Surrogate-model predictions

[ML-r2SCAN+rVV10] P63/mmc Ti2GaC(0001) on Cmc21 K2Se3(010) (remark: this method failed a lab check: work of separation): ideal work of separation = 3.5 J m-2